Machine-learning estimates, not calculations

Task: estimate the surrogate r²SCAN+rVV10 result for cubic lanthanum(100) deposited on orthorhombic strontium metatantalate (100) (remark: this method failed a lab check: work of separation).
Answer: work of separation W_sep 1.59 J m⁻²

Q: What does surrogate r²SCAN+rVV10 give for tetragonal Nb5Ge3(110) deposited on cubic potassium tantalate (110) (remark: this method failed a lab check: work of separation)?
A: The work of separation W_sep is 1.68 J m⁻².

Q: What does surrogate r²SCAN+rVV10 give for Fd-3m LiZn(111) on Pnnm FeP2(010) (remark: this method failed a lab check: work of separation)?
A: The work of separation W_sep is 1.51 J m⁻².

Task: estimate the surrogate r²SCAN+rVV10 result for cubic thorium monophosphide (100) deposited on tetragonal xenon difluoride (101) (remark: this method failed a lab check: work of separation).
Answer: work of separation W_sep 4.19 J m⁻²

Task: estimate the surrogate r²SCAN+rVV10 result for cubic platinum(100) deposited on cubic lanthanum monosulfide (100).
Answer: work of separation W_sep 3.27 J m⁻²

Q: What does surrogate r²SCAN+rVV10 give for cubic Pd13Te3(111) deposited on cubic zirconium dodecaboride (111)?
A: The work of separation W_sep is 3.53 J m⁻².

Q: What does surrogate r²SCAN+rVV10 give for P4/mbm Ta3B2(100) on I41/amd Sn(110)?
A: The work of separation W_sep is 2.87 J m⁻².

Q: What does surrogate r²SCAN+rVV10 give for an indium(101)/tantalum monoboride (101) stack (remark: this method has passed no lab check, and failed one on pairs that react)?
A: The work of separation W_sep is 2.39 J m⁻².